According to ML-DFT-r2SCAN, monoclinic strontium thioaluminate (P2_1/c) has a predicted least direct gap slope with log volume of 0.83 eV.